ML estimates for real and hypothetical materials (not first-principles results):

## fcc Pd, dilute-limit Ag incorporation
ML-DFT (r2SCAN) results
ΔH_sol (elemental solute reference): 0.0 eV

## V₂TiO₄ (space group Cmmm)
ML-DFT (r2SCAN) results
remark: without LO-TO splitting
highest phonon wavenumber at q = 0 (without LO–TO splitting): 611 1/cm

## Na2Ba3V2O7Cl4 (space group C2/m)
ML-DFT (r2SCAN) results
estimated E_gap: 3.7 eV

## ZrGeSe₃O (space group Cmc2₁), at 300 K
ML-r²SCAN+rVV10 results
κ_lat without phonon-isotope scattering: 8 W m⁻¹ K⁻¹

## Pm-3m FeNi₃(111) on top of P-3m1 Ge₂Sb₂Te₅(0001)
ML-r²SCAN+rVV10 results
remark: this method failed a lab check
work of separation: 1.5 J/m2

## AlPt₅Si (space group P4/mmm), (100) facet
ML-DFT (r2SCAN) results
surface energy: 2.1 J/m2

## C10H4O2S2 (space group P21/c)
ML-r²SCAN, without spin-orbit coupling, over all directions results
average electron effective mass: 4 mₑ

## ZrB₃Ru₄ (space group Pnma)
ML-DFT (r2SCAN) results
heat of formation: -0.5 eV atom⁻¹

## Sr2V2O7 (space group C2/m), at 300 K
ML-DFT (r2SCAN) results
κ_lat without phonon-isotope scattering: 2.3 W m⁻¹ K⁻¹

## InNiMg (space group F-43m)
ML-PBEsol + SOC results
ρ(300 K): 8 μΩ-cm

## IrOs on amorphous ZrO2
ML-DFT (r2SCAN) results
remark: a learned potential made the glass
work of separation W_sep without relaxation: 2.3 J/m2

## NiMn₇UP₁₄O₅₃ (space group Immm)
ML-r²SCAN+U results
heat of formation: -2.3 eV atom⁻¹